# A fitted model's guesses

ML-HSE run on HfTh₂O₆ (Immm) finished: electronic permittivity = 4.30
ML-HSE run on TiAgLiO₃ (C2/c) finished: electronic permittivity = 4.85
ML-r²SCAN run on BeCd₂I₃ (Cmc2₁) finished: electronic permittivity by r2SCAN = 5.07
ML-r²SCAN run on ScMoO4Cl (P-1) finished: electronic permittivity = 3.52
ML-HSE run on Cr₄Zn₃CaP₈S₂₈ (P-1) finished: electronic permittivity = 5.31
ML-HSEsol run on InZnAsTe (R3m) finished: electronic permittivity = 9.3
ML-r²SCAN run on Na3Y(BO3)2 (P21/c) finished: electronic permittivity = 2.66
ML-r²SCAN run on ZnCa₃Se₄ (P-43m) finished: electronic permittivity by r2SCAN = 4.17
ML-HSE run on BiAgP₂Se₆ (P2) finished: electronic permittivity = 8.7
ML-r²SCAN run on thallium metavanadate (P2₁) finished: electronic permittivity = 4.17
ML-r²SCAN run on TiCu₂Se₃ (C2/m) finished: electronic permittivity by r2SCAN = 14.3
ML-r²SCAN run on zirconium selenite (Pa-3) finished: electronic permittivity by r2SCAN = 3.36
ML-HSE run on Ni₂₄CdSr₂₃O₇₂ (Cm) finished: electronic permittivity = 4.62
ML-HSE run on YFeTiO5 (Pbam) finished: electronic permittivity = 4.75
ML-r²SCAN run on LiRb₂BO₃ (C2) finished: electronic permittivity = 2.56
ML-r²SCAN run on W₉MoSc₆HoClO₄₀ (Pm) finished: electronic permittivity = 3.36
ML-HSE run on Lu₂Ca₂Si₂O₉ (P2₁/c) finished: electronic permittivity = 3.04
ML-r²SCAN run on ordered SrTe₀.₇₅S₀.₂₅ (R3m) finished: electronic permittivity by r2SCAN = 3.88
ML-r²SCAN run on VBiPbO₅ (P-1) finished: electronic permittivity by r2SCAN = 4.82
ML-HSE run on PaAcO₄ (I4₁/amd) finished: electronic permittivity = 4.44
ML-r2SCAN and r2SCAN+rVV10 run on Ta₃Ca₄Se₂S₃Br₇ (C2/m) finished: electronic permittivity = 5.67
ML-r²SCAN run on AlOCl (Pmmn) finished: electronic permittivity by r2SCAN = 2.88
ML-r²SCAN run on strontium ferrate(VI) (P2₁/c) finished: electronic permittivity = 4.09
ML-HSE run on Zn₃CdPPbSe₇ (P2₁/c) finished: electronic permittivity = 7.19